Values estimated by a neural network (not first-principles results)

BaAu2Bi (space group Pmmm) by ML-DFT-r2SCAN → plasma energy ħω_p 4.62 eV
RbLaCdTe$_{3}$ (010) (space group Cmcm, No. 63) by ML-r²SCAN+rVV10 → γ$_{surf}$ 0.26 J m⁻²
monolayer HfSe2 on Pd(100) by ML-r²SCAN+rVV10 → unrelaxed interfacial cleavage energy 1.36 J m⁻²
KY$_{3}$F$_{10}$ (space group Fm-3m, No. 225), substitutional Zr on the Y site by ML-DFT-HSE06 (remark: further charges may be stable) → E(+1/0) - E$_{VBM}$ 7.43 eV
Ba$_{2}$MgWO$_{6}$ (space group Fm-3m, No. 225), substitutional Zr on the W site by ML-r²SCAN with HSE06 band edges (remark: further charges may be stable) → E(0/-1) - E$_{VBM}$ 0.87 eV
V$_{5}$S$_{4}$ (space group I4/m, No. 87), S vacancy hopping, path: the easiest by ML-r²SCAN on a learned potential's paths → activation energy for migration 2.05 eV
Ga (space group Fm-3m, No. 225), dilute-limit Ni incorporation by ML-DFT-r2SCAN → dissolution energy from the elemental solute -0.33 eV
KNa$_{2}$YSi$_{6}$O$_{15}$ (space group Imma, No. 74), K vacancy defect by ML-r²SCAN with HSE06 band edges (remark: further charges may be stable) → E(0/-1) - E$_{VBM}$ 1.72 eV
Na$_{2}$Li$_{3}$Ti$_{2}$Ag$_{3}$S$_{8}$ (space group P2$_{1}$/c, No. 14), for T = 300 K by ML-DFT-r2SCAN → monoisotopic lattice thermal conductivity 0.54 W m-1 K-1
Cu$_{2}$Sb contact on O-terminated diamond(111) by ML-DFT-r2SCAN → interfacial energy -2.02 J m⁻²
AlTc5Pt9 (space group I41md) by ML-DFT-r2SCAN → estimated VBM–CBM gap 0.00 eV
Ba$_{2}$AgTeO$_{6}$ (space group I4/m, No. 87), substitutional K on the Ba site by ML-r²SCAN with HSE06 band edges (remark: further charges may be stable) → E(0/-1) - E$_{VBM}$ 0.33 eV
CdGaO(BO3) (space group Ccc2) by ML-DFT-r2SCAN → CBM effective mass 0.40 m₀
YF$_{3}$(010)–RuAl(110) interface by ML-r²SCAN+rVV10 (remark: this method failed a lab check) → work of separation W$_{sep}$ 0.43 J m⁻²
Y$_{2}$Sc$_{2}$In$_{2}$Te$_{9}$ (space group I-4, No. 82) by ML-r²SCAN+rVV10 → m$_{h}$ 0.53 m₀
Hf$_{2}$Si contact on InP(110) by ML-DFT-r2SCAN → interfacial energy 0.40 J m⁻²
RbCa$_{3}$InSn$_{10}$Br$_{30}$ (space group Cmm2, No. 35) by ML-r²SCAN+rVV10 → E$_{f}$ -1.16 eV per atom
Ni$_{2}$Zn$_{3}$ (space group R-3m, No. 166) by ML-DFT-r2SCAN → E$_{f}$ -0.17 eV per atom
Ba6U15NbPd3O44 (space group P-3m1), neutral O vacancy, O-rich by ML-DFT-r2SCAN → formation energy E$_{f}$ 4.20 eV
MoN(0001)–Al$_{3}$Sc(111) interface by ML-r²SCAN+rVV10 (remark: this method failed a lab check) → work of separation W$_{sep}$ 3.60 J m⁻²
Ta2NbZn3Fe12 (space group F-43m) by ML-DFT-r2SCAN → estimated VBM–CBM gap 0.00 eV
Ti4Cr4Si7 (space group I4/mmm) by ML-DFT-r2SCAN → estimated VBM–CBM gap 0.00 eV
Si$_{2}$N$_{2}$O(010)–Mg(0001) interface by ML-r²SCAN+rVV10 (remark: this method failed a lab check) → work of separation W$_{sep}$ 1.83 J m⁻²
amorphous Si$_{0.42}$La$_{0.36}$Ta$_{0.22}$O$_{1.404}$N$_{0.351}$ by ML-DFT-r2SCAN (remark: a learned potential made the glass) → estimated band gap including tail states 3.19 eV
Nb$_{0.8}$Mg$_{0.2}$O$_{1.6}$N$_{0.4}$/Ga$_{2}$AsSb interface by ML-r²SCAN with hybrid band edges (remark: a learned potential made the glass; this method failed a lab check) → ΔE$_{c}$ (Nb$_{0.8}$Mg$_{0.2}$O$_{1.6}$N$_{0.4}$ relative to Ga$_{2}$AsSb) 0.87 eV
B$_{6}$P(10-11) (R-3m)/AlP(110) (F-43m) heterojunction by ML-r²SCAN+rVV10 with HSE06 band edges → ΔE$_{v}$ (B$_{6}$P relative to AlP) 0.08 eV
NaTaO3/CaTiO3 on BiAlO3(001) by an ML model of a dielectric-dependent hybrid + SOC (remark: this method failed a lab check) → ΔE$_{c}$ (CaTiO$_{3}$ relative to NaTaO$_{3}$) -0.17 eV
Li$_{3}$RuZnSiAs$_{3}$ (space group C222$_{1}$, No. 20) by ML-DFT-r2SCAN → bulk modulus B 74 GPa
CuAu(101) on NaTaO3(001) (orthorhombic perovskite structure) by ML-r²SCAN+rVV10 (remark: this method failed a lab check) → work of separation W$_{sep}$ 0.73 J m⁻²
Cs$_{4}$SPo$_{2}$Br$_{2}$ (110) (space group Cmmm, No. 65) by ML-r²SCAN+rVV10 → ionization potential (IP) 3.62 eV
NdIr3 (space group R-3m) by ML-DFT-PBEsol → bulk resistivity at room temperature 127 μΩ·cm
InBO$_{3}$(10-14) (R-3c)/AgAlTe$_{2}$(101) (I-42d) heterojunction by ML-r²SCAN+rVV10 with HSE06 band edges → ΔE$_{v}$ (InBO$_{3}$ relative to AgAlTe$_{2}$) -3.39 eV